Surrogate-model predictions

| Compound | Case | Theory | Remark | Result |
|---|---|---|---|---|
| monoclinic ZrO2 | P_O-V_O complex | ML-predicted HSE06 | shallow levels aren't counted | distance of the +7/+5 level below the conduction band 3.43 eV |
| orthorhombic Si2N2O | Y_Si substitutional defect immediately neighbouring Sr at a site normally held by Si | estimated HSE06 | shallow levels aren't counted | ε(-1/-2) measured down from the conduction band edge 3.85 eV |